formula	space group	method	predicted band-gap energy [eV]
monoclinic Y2Hf2N3	C2/m, #12	ML-DFT (PBEsol)	0.00
cubic Ta3Ni2W3N2	P4132, #213	ML-DFT (r2SCAN)	0.00